Surrogate-model predictions

molybdenum mononitride (10-10) [P63mc]/Pd3Sn(100) [Pm-3m]
functional: ML-predicted r2SCAN+rVV10
interfacial work of separation: 3.3 J/m^2

titanium aluminide (101) on top of lanthanum scandate (100) (orthorhombic perovskite type)
functional: ML-predicted r2SCAN+rVV10
remark: this method failed a lab check: a work of adhesion's change between two substrates
interfacial work of separation: 1.8 J/m^2

NbGa3(001) [I4/mmm]/Nb5N6(10-10) [P63/mcm]
functional: ML-predicted r2SCAN+rVV10
interfacial work of separation: 3.4 J/m^2

trimolybdenum silicide (110) [Pm-3n]/IrGe(001) [Pnma]
functional: ML-predicted r2SCAN+rVV10
interfacial work of separation: 4 J/m^2

P4mm BaTiO3(110) on Cmc21 ZrGeTe4(010)
functional: ML-predicted r2SCAN+rVV10
interfacial work of separation: 0.4 J/m^2

P4/mmm CoPt(100) on Fm-3m Mg2Si(111)
functional: ML-predicted r2SCAN+rVV10
remark: this method failed a lab check: work of separation
interfacial work of separation: 3 J/m^2

tantalum(110) on top of barium fluoride (111) (fluorite type)
functional: ML-predicted r2SCAN+rVV10
remark: this method failed a lab check: a work of adhesion's change between two substrates
interfacial work of separation: 0.8 J/m^2

TiRu(111) [Pm-3m]/aluminum antimonide (111)B [F-43m]
functional: ML-predicted r2SCAN+rVV10
remark: this method failed a lab check: work of separation
interfacial work of separation: 3.8 J/m^2

potassium hexachloroplatinate (100) [Fm-3m]/zinc selenide (110) [F-43m]
functional: ML-predicted r2SCAN+rVV10
interfacial work of separation: 0.2 J/m^2

carbon(0001) [P63/mmc]/tantalum diantimonide (001) [C2/m]
functional: ML-predicted r2SCAN+rVV10
interfacial work of separation: 0.7 J/m^2

Zr(0001) on Li-ended LiAlO2(101) (γ-LiAlO2 structure)
functional: ML-predicted r2SCAN+rVV10
remark: this method failed a lab check: a work of adhesion's change between two substrates
interfacial work of separation: 1.2 J/m^2

niobium(110) [Im-3m]/scandium phosphate (100) [I41/amd]
functional: ML-predicted r2SCAN+rVV10
remark: this method failed a lab check: work of separation
interfacial work of separation: 1.3 J/m^2

TbHg(100) [Pm-3m]/titanium dioxide (112) [I41/amd]
functional: ML-predicted r2SCAN+rVV10
remark: this method failed a lab check: work of separation
interfacial work of separation: 2.7 J/m^2

Pnma PbCl2(001) on R-3m CdCl2(0001)
functional: ML-predicted r2SCAN+rVV10
interfacial work of separation: 0.2 J/m^2

Nb2Se3(10-1) [P21/m]/BaAg5(11-21) [P6/mmm]
functional: ML-predicted r2SCAN+rVV10
interfacial work of separation: 1 J/m^2

hafnium(0001) on top of niobium monoboride (010) (CrB type)
functional: ML-predicted r2SCAN+rVV10
remark: this method has passed no lab check, and failed one on pairs that react
interfacial work of separation: 4.3 J/m^2

PtAl(111) [P213]/cadmium chloride (0001) [R-3m]
functional: ML-predicted r2SCAN+rVV10
remark: this method failed a lab check: work of separation
interfacial work of separation: 0.4 J/m^2

Ir(001) on Ta-ended TaB2(0001) (aluminium diboride structure)
functional: ML-predicted r2SCAN+rVV10
remark: this method has passed no lab check, and failed one on pairs that react
interfacial work of separation: 7.2 J/m^2

Fm-3m HfN(100) on Pnnm RuSb2(101)
functional: ML-predicted r2SCAN+rVV10
remark: this method failed a lab check: work of separation
interfacial work of separation: 2.1 J/m^2

tantalum diboride (10-11) [P6/mmm]/RbHoSe2(10-14) [R-3m]
functional: ML-predicted r2SCAN+rVV10
remark: this method failed a lab check: work of separation
interfacial work of separation: 0.8 J/m^2

chromium dioxide (100) [P42/mnm]/VTc(100) [Pm-3m]
functional: ML-predicted r2SCAN+rVV10
interfacial work of separation: 3.9 J/m^2

KTbS2(10-14) [R-3m]/zinc telluride (110) [F-43m]
functional: ML-predicted r2SCAN+rVV10
interfacial work of separation: 0.4 J/m^2

copper germanide (001) [Pmmn]/AgCd2GaS4(010) [Pmn21]
functional: ML-predicted r2SCAN+rVV10
remark: this method failed a lab check: work of separation
interfacial work of separation: 1 J/m^2

arsenic trisulfide (010) [P21/c]/thorium diselenide (101) [Pnma]
functional: ML-predicted r2SCAN+rVV10
interfacial work of separation: 0.3 J/m^2

Ti2InN(0001) [P63/mmc]/Hf3AlN(001) [Cmcm]
functional: ML-predicted r2SCAN+rVV10
interfacial work of separation: 3.7 J/m^2

scandium(0001) on top of ruthenium diboride (210) (ruthenium diboride type)
functional: ML-predicted r2SCAN+rVV10
remark: this method has passed no lab check, and failed one on pairs that react
interfacial work of separation: 4.4 J/m^2

Im-3m Cr(111) on C2/c Nb2O5(100)
functional: ML-predicted r2SCAN+rVV10
remark: this method failed a lab check: work of separation
interfacial work of separation: 2.6 J/m^2

Co2FeSi(110) [Fm-3m]/trititanium aluminide (0001) [P63/mmc]
functional: ML-predicted r2SCAN+rVV10
interfacial work of separation: 4.4 J/m^2

trivanadium silicide (110) [Pm-3n]/TbHg(100) [Pm-3m]
functional: ML-predicted r2SCAN+rVV10
interfacial work of separation: 3.4 J/m^2

Pm-3m NbIr3(100) on I4/mmm MoSi2(110)
functional: ML-predicted r2SCAN+rVV10
interfacial work of separation: 5.3 J/m^2

P6/mmm YSi2(10-10) on Cmc21 SrBi2Ta2O9(100)
functional: ML-predicted r2SCAN+rVV10
remark: this method failed a lab check: work of separation
interfacial work of separation: 2.1 J/m^2

Pm-3m ScAl3(110) on I41/amd CaCrO4(101)
functional: ML-predicted r2SCAN+rVV10
remark: this method failed a lab check: work of separation
interfacial work of separation: 2.1 J/m^2